Rough figures, taken from calculations and perturbed at random

{"compound": "hexagonal GaN", "system": "C on the Ga site neighboring In on the Ga site", "method": "approximate HSE", "binding energy (positive if they attract) (C_Ga(+2) + In_Ga(0) → C_Ga–In_Ga(+2)) [eV]": 0.07}
{"compound": "ordered Hf₀.₅Zr₀.₅O₂", "space_group": "Pc", "system": "N on the O site neighboring Si on the Hf site, ordered alloy", "method": "approximate HSE", "binding energy (positive if they attract) (between neutral defects) [eV]": 0.46}
{"compound": "4H-SiC", "space_group": "P63mc", "system": "Sc on Si's site next to Si on C's site", "method": "approximate HSE", "transition level above valence band (+3/+1) [eV]": 0.79}
{"compound": "YF₃ (yttrium fluoride)", "space_group": "Pnma", "system": "Cu hopping between interstitial positions, orthorhombic, q = +2, unpaired electrons: 1", "method": "approximate r²SCAN", "migration barrier (along [0 1 0]) [eV]": 1.64}
{"compound": "α-Al₂O₃", "system": "C on the Al site neighboring Ga on the Al site", "method": "approximate HSE", "remark": "C_Al–Ga_Al(-1) has rearranged away from the named sites; C_Al–Ga_Al(-4) has rearranged away from the named sites; the host may rearrange around C_Al–Ga_Al(-4); C_Al–Ga_Al(-4) may not be converged", "transition level below conduction band (-1/-4) [eV]": 1.85}
{"compound": "beta-Ga₂O₃", "space_group": "C2/m", "system": "C on the O site neighboring Hf on the Ga site", "method": "approximate HSE", "binding energy (positive if they attract) (between neutral defects) [eV]": -0.13}
{"compound": "HfO₂ (hafnium oxide)", "space_group": "Pca2₁", "system": "F on the O site neighboring Si on the Hf site", "method": "approximate HSE", "remark": "some electrons of F_O–Si_Hf(-2) may be the host's own", "transition level above valence band (-1/-2) [eV]": 5.26}
{"compound": "monoclinic ZrO₂", "space_group": "P2₁/c", "system": "Ca on the Zr site neighboring N on the O site", "method": "approximate HSE", "transition level above valence band (+3/+2) [eV]": 1.14}